A fitted model's guesses for possibly hypothetical materials (not calculations).

When triclinic ordered Ba0.5Ca0.5NaBr3Cl (#2) is calculated with ML-r2SCAN+SOC, the r2SCAN gap with SOC is 2.31 eV.

When trigonal ordered Na1.5RbK0.5As (#156) is calculated with ML-r2SCAN+SOC, the r2SCAN gap with SOC is 0.49 eV.

When orthorhombic Ba3Sr(CN2)N2 (#62) is calculated with ML-r2SCAN+SOC, the r2SCAN gap with SOC is 1.50 eV.

We ran ML-r2SCAN+SOC on triclinic LiBaP3S6Br3H3 (#2) and found that its r2SCAN gap with SOC is 3.19 eV.

We ran ML-r2SCAN+SOC on triclinic W7H10I2N2ORe (#2) and found that its r2SCAN gap with SOC is 1.01 eV.

When orthorhombic ordered Sr0.5Ca0.5NiO2 (#65) is calculated with ML-r2SCAN+SOC, the r2SCAN gap with SOC is 1.39 eV.

We ran ML-r2SCAN+SOC on monoclinic Na2HfGeO4 (#10) and found that its r2SCAN gap with SOC is 2.45 eV.

When C14H15FSb2O2S (P-1) is calculated with ML-r2SCAN+SOC, the r2SCAN gap with SOC is 2.92 eV.

We ran ML-r2SCAN+SOC on cubic Na4Be3(PO4)3Cl (#218) and found that its r2SCAN gap with SOC is 6.30 eV.

When KCs3Br8 (C2/m) is calculated with ML-r2SCAN+SOC, the r2SCAN gap with SOC is 2.12 eV.

When monoclinic K3TiN3O3 (#15) is calculated with ML-r2SCAN+SOC, the r2SCAN gap with SOC is 2.60 eV.

We ran ML-r2SCAN+SOC on Ba2Tb2VN5 (Cmc21) (remark: 4f levels left out) and found that its r2SCAN gap with SOC is 1.53 eV.

When Zn3Cd3Sb4As8 (Cc) is calculated with ML-r2SCAN+SOC, the r2SCAN gap with SOC is 0.36 eV.

When trigonal ordered Cs0.25K1.75PdF6 (#143) is calculated with ML-r2SCAN+SOC, the r2SCAN gap with SOC is 2.45 eV.

When triclinic KCaPSe4 (#2) is calculated with ML-r2SCAN+SOC, the r2SCAN gap with SOC is 1.86 eV.

When monoclinic BaPt(SO4)2 (#12) is calculated with ML-r2SCAN+SOC, the r2SCAN gap with SOC is 2.20 eV.

When tetragonal AgZn2GaS4 (silver zinc gallium sulfide) (#82) is calculated with ML-r2SCAN+SOC, the r2SCAN gap with SOC is 1.92 eV.

We ran ML-r2SCAN+SOC on KAsF6 (Ia-3) and found that its r2SCAN gap with SOC is 6.56 eV.

We ran ML-r2SCAN+SOC on orthorhombic ordered Zn0.5Cd0.5Se (#31) and found that its r2SCAN gap with SOC is 1.24 eV.

We ran ML-r2SCAN+SOC on orthorhombic C8H12S2 (#64) and found that its r2SCAN gap with SOC is 3.41 eV.

We ran ML-r2SCAN+SOC on monoclinic CaAsS3 (#14) and found that its r2SCAN gap with SOC is 2.58 eV.

When TeS2 (P-3m1) is calculated with ML-r2SCAN+SOC, the r2SCAN gap with SOC is 0.31 eV.

We ran ML-r2SCAN+SOC on hexagonal MgSe (magnesium selenide) (#186) and found that its r2SCAN gap with SOC is 3.31 eV.

When orthorhombic ordered AuIn0.5Ga0.5Te2 (#23) is calculated with ML-r2SCAN+SOC, the r2SCAN gap with SOC is 0.60 eV.